{"compound": "Hf2N2S (0001) surface", "space_group": "P6_3/mmc, no. 194", "method": "ML-r2SCAN meta-GGA", "E_vac − E_VBM [eV]": 6.70}
{"compound": "K2InGaBr4 (100) surface", "space_group": "P2/m, no. 10", "method": "ML-r2SCAN+rVV10", "E_vac − E_VBM [eV]": 5.29}
{"compound": "SrAs4", "space_group": "P41212", "system": "(103) surface", "method": "ML-r2SCAN meta-GGA", "E_vac − E_VBM [eV]": 4.26}
{"compound": "Al2SeO6 (110) surface", "space_group": "P4_2/mnm, no. 136", "method": "ML-r2SCAN+rVV10", "E_vac − E_VBM [eV]": 8.03}
{"compound": "Ba2Ca3Ge2N6 (110) surface", "space_group": "C2/c, no. 15", "method": "ML-r2SCAN meta-GGA", "E_vac − E_VBM [eV]": 2.47}
{"compound": "Sn3Ir2S3 (0001) surface", "space_group": "R-3, no. 148", "method": "ML-r2SCAN meta-GGA", "E_vac − E_VBM [eV]": 5.17}
{"compound": "PtZr7O16 (110) surface", "space_group": "P1, no. 1", "method": "ML-r2SCAN meta-GGA", "E_vac − E_VBM [eV]": 5.87}
{"compound": "SrAu2SnS4 (001) surface", "space_group": "I222, no. 23", "method": "ML-r2SCAN meta-GGA", "E_vac − E_VBM [eV]": 6.18}
{"compound": "CsPr(CO3)2", "space_group": "P-1", "system": "(010) surface", "method": "ML-r2SCAN meta-GGA", "remark": "4f levels left out", "E_vac − E_VBM [eV]": 5.65}
{"compound": "Gd2Zn2O5 (110) surface", "space_group": "I-42d, no. 122", "method": "ML-r2SCAN meta-GGA", "E_vac − E_VBM [eV]": 5.18}
{"compound": "C15H12N6OPbS2 (100) surface", "space_group": "P-1, no. 2", "method": "ML-r2SCAN+rVV10", "E_vac − E_VBM [eV]": 5.57}
{"compound": "Ca4P2O9 (100) surface", "space_group": "P2_1/c, no. 14", "method": "ML-r2SCAN+U", "E_vac − E_VBM [eV]": 5.64}